Calculated results with some random noise added

formula  symmetry  case  functional  remark  result
rhombohedral LaAlO3  R-3c  vacancy–hydrogen defect pair (V_La–H_i)  approximate HSE06  the host may rearrange around v_La–H_i(0)  association energy (isolated defects minus complex) for V_La (q = -1) + H_i (q = +1) → (V_La-H_i) (q = 0) 2.04 eV
wurtzite GaN  P63mc  Fe on Ga's site next to interstitial H  approximate HSE06  -  association energy (isolated defects minus complex) for Fe_Ga (q = -1) + H_i (q = +1) → (Fe_Ga-H_i) (q = 0) 1.9 eV
ordered Hf0.5Zr0.5O2  Pc  tungsten–yttrium defect pair (W_Hf–Y_Zr), an ordered alloy  approximate HSE06  some electrons of W_Hf–Y_Zr(-7) may be the host's own; W_Hf–Y_Zr(-7) may not be converged; some electrons of W_Hf(-6) may be the host's own; W_Hf(-6) may not be converged; the host may rearrange around W_Hf(-6)  association energy (isolated defects minus complex) for E_F at the CBM -0.41 eV
m-HfO2  -  silicon–tantalum defect pair (Si_Hf–Ta_Hf)  approximate HSE06  -  association energy (isolated defects minus complex) for Si_Hf (q = 0) + Ta_Hf (q = 0) → (Si_Hf-Ta_Hf) (q = 0) 0.34 eV
w-AlN  -  yttrium–vacancy defect pair (Y_Al–V_Al)  approximate HSE06  Y_Al–v_Al can rearrange into a lower defect; v_Al can rearrange into a lower defect  association energy (isolated defects minus complex) for Y_Al (q = 0) + V_Al (q = -2) → (Y_Al-V_Al) (q = -2) 0.91 eV
β-Si3N4  -  oxygen–vacancy defect pair (O_N–V_N)  approximate HSE06  the host may rearrange around O_N–v_N(-3); the host may rearrange around O_N(-1)  association energy (isolated defects minus complex) for O_N (q = -1) + V_N (q = -2) → (O_N-V_N) (q = -3) 1.07 eV
zinc-blende GaP  F-43m  oxygen–oxygen defect pair (O_P–O_P)  approximate HSE06  the host may rearrange around O_P–O_P(0)  association energy (isolated defects minus complex) for neutral pair from neutral constituents 1.54 eV
diamond cubic Si  -  antimony–hydrogen defect pair (Sb_Si–H_i)  approximate HSE06  -  association energy (isolated defects minus complex) for E_F at midgap 0.75 eV
diamond-cubic Ge  Fd-3m  vacancy–oxygen defect pair (V_Ge–O_i)  approximate HSE06  -  association energy (isolated defects minus complex) for V_Ge (q = 0) + O_i (q = 0) → (V_Ge-O_i) (q = 0) 1.78 eV
bixbyite In2O3  -  zirconium–oxygen defect pair (Zr_In–O_i)  approximate HSE06  -  association energy (isolated defects minus complex) for E_F at the CBM 1.24 eV
4H-SiC  P63mc  N on C's site next to interstitial O  approximate HSE06  -  association energy (isolated defects minus complex) for N_C (q = +1) + O_i (q = -2) → (N_C-O_i) (q = -1) 1.88 eV
zinc-blende GaAs  F-43m  Si on Ga's site next to Te on As's site  approximate HSE06  -  association energy (isolated defects minus complex) for Si_Ga (q = +1) + Te_As (q = +1) → (Si_Ga-Te_As) (q = +2) -0.72 eV
fluorite CaF2  -  vacancy–fluorine defect pair (V_Ca–F_i)  approximate HSE06  the host may rearrange around v_Ca–F_i(+2); the host may rearrange around v_Ca(+1); a lower state of v_Ca(+1) may be missing; the host may rearrange around F_i(+1)  association energy (isolated defects minus complex) for Fermi level at the host's own trapped hole's level 0.77 eV
monoclinic ZrO2  P21/c  Ge on Zr's site next to Sr on Zr's site  approximate HSE06  the host may rearrange around Ge_Zr–Sr_Zr(0); the host may rearrange around Sr_Zr(0)  association energy (isolated defects minus complex) for Ge_Zr (q = 0) + Sr_Zr (q = 0) → (Ge_Zr-Sr_Zr) (q = 0) 1.15 eV
HfSiO4  I4_1/amd  boron–boron defect pair (B_Si–B_Si)  approximate HSE06  -  association energy (isolated defects minus complex) for B_Si (q = -1) + B_Si (q = -1) → (B_Si-B_Si) (q = -2) -0.15 eV
monoclinic Ga2O3  -  indium–oxygen defect pair (In_Ga–O_i)  approximate HSE06  -  association energy (isolated defects minus complex) for In_Ga (q = 0) + O_i (q = -2) → (In_Ga-O_i) (q = -2) 0.69 eV
wurtzite ZnO  -  gallium–magnesium defect pair (Ga_Zn–Mg_Zn)  approximate HSE06  -  association energy (isolated defects minus complex) for Ga_Zn (q = +1) + Mg_Zn (q = 0) → (Ga_Zn-Mg_Zn) (q = +1) -0.29 eV
quartz (SiO2)  P3_221  aluminum–sodium defect pair (Al_Si–Na_i)  approximate HSE06  -  association energy (isolated defects minus complex) for Al_Si (q = 0) + Na_i (q = +1) → (Al_Si-Na_i) (q = +1) 0.37 eV
MgO  Fm-3m  Li on Mg's site next to N on O's site  approximate HSE06  -  association energy (isolated defects minus complex) for E_F at midgap -0.56 eV
wurtzite BeO  P6_3mc  vacancy–vacancy defect pair (V_Be–V_O)  approximate HSE06  -  association energy (isolated defects minus complex) for neutral pair from neutral constituents 7.29 eV
h-BN  P63/mmc  Al on B's site next to Si on B's site  approximate HSE06  -  association energy (isolated defects minus complex) for Al_B (q = 0) + Si_B (q = 0) → (Al_B-Si_B) (q = 0) 0.12 eV
InGaZnO4  P2/m  F on O's site next to N on O's site, an ordered alloy  approximate HSE06  -  association energy (isolated defects minus complex) for F_O (q = +1) + N_O (q = -1) → (F_O-N_O) (q = 0) 0.38 eV
zinc-blende ZnSe  F-43m  aluminum–vacancy defect pair (Al_Zn–V_Zn)  approximate HSE06  the host may rearrange around Al_Zn–v_Zn(+1)  association energy (isolated defects minus complex) for Al_Zn (q = +1) + V_Zn (q = 0) → (Al_Zn-V_Zn) (q = +1) 0.11 eV
alpha-Al2O3  R-3c  Ge on Al's site next to Y on Al's site  approximate HSE06  -  association energy (isolated defects minus complex) for E_F at midgap 0.16 eV
Cu2O  Pn-3m  Na on Cu's site next to Na on Cu's site  approximate HSE06  -  association energy (isolated defects minus complex) for neutral pair from neutral constituents 0.49 eV
cubic InP  F-43m  phosphorus–tin defect pair (P_In–Sn_In)  approximate HSE06  -  association energy (isolated defects minus complex) for P_In (q = 0) + Sn_In (q = +1) → (P_In-Sn_In) (q = +1) 0.4 eV
alpha-quartz GeO2  P3_121  phosphorus–hydrogen defect pair (P_Ge–H_i)  approximate HSE06  the host may rearrange around P_Ge–H_i(0); the host may rearrange around P_Ge(-1); the host may rearrange around H_i(-1)  association energy (isolated defects minus complex) for E_F at the CBM 0.84 eV